Output of a DFT surrogate for known or invented materials (not simulated directly):

[ML-r2SCAN meta-GGA] GaZr5SrIO9 (P312): E_form = -2.98 eV/atom
[ML-r2SCAN+rVV10 with HSE06 band edges] monolayer GaTe on Ru(0001) (remark: this method failed a lab check): n-type SBH = 0.75 eV